- SrZr0.25Ge0.75O3/CaGeO3 on Sr0.5Pb0.5TiO3(001): an ML model of a dielectric-dependent hybrid with spin–orbit coupling (remark: this method failed a lab check) hole barrier from SrZr0.25Ge0.75O3 into CaGeO3 0.12 eV
- amorphous Ge22In41As5Se32: ML-r²SCAN (remark: a learned potential made the glass) static relative permittivity εr 25.9
- ordered Mg0.75Zn0.25Te (No. 215), antisite Mg on the Zn sublattice (Mg(Zn)): ML-r2SCAN with HSE06 band edges (remark: further charges may be stable) (+/0) level relative to the valence band maximum 0.01 eV
- glassy Ta0.43Ga0.39Ti0.18O2.02: ML-r2SCAN+rVV10 (remark: a learned potential made the glass) modulus of elasticity 94 GPa